Predictions of a model fitted to DFT for known or invented materials (not calculations).

Hf2SiN4 (No. 227) by ML-r2SCAN => G 155 GPa
CaZr2OP2 (No. 129) by ML-r2SCAN => G 58 GPa
TiBeCu9Ge2 (I4/mmm) by ML-r2SCAN => G 50 GPa
In2Pt2Au5 intermetallic (No. 25) by ML-r2SCAN => G 29.4 GPa